Machine-learning estimates for possibly hypothetical materials:

We ran ML-r2SCAN+rVV10 on chalcopyrite TlAgTe2 and found that its formation enthalpy is -0.13 eV per atom.

When a Cl(Se) center in Cu2HfTe2Se [C2/m] is calculated with ML-HSE06 (remark: further charges may be stable), the (1-/0) charge transition level above the VBM is 0.98 eV.

We ran ML-r2SCAN on the B–As antisite pair in EuY2B7AsO16 [P-1] (charge: 0) and found that its defect formation energy E_form of a closely spaced antisite pair is 2.28 eV.

We ran ML-r2SCAN+U on CaInVF6 [P312] and found that its modulus of elasticity in shear is 10.3 GPa.